At the ML-r2SCAN+U on a learned potential's paths level, V_F migration in lead mercury fluoride PbHgF6 (R-3) (ion charge: -1, path: the easiest) shows a migration barrier of 0.4 eV.

At the ML-r2SCAN+rVV10 level, Mo (111)/monolayer phosphorene shows a unrelaxed work of separation of 5.6 J/m².

At the ML-r2SCAN+rVV10 with HSE06 band edges level, Bi(0001) on Si3N4(10−10) (β-silicon nitride structure) shows an electron barrier of 3.5 eV.

At the ML-r2SCAN with HSE06's shift level, amorphous Te0.1Se0.9 (remark: a learned potential made the glass; this method failed a lab check) shows an estimated Tauc gap of 1.3 eV.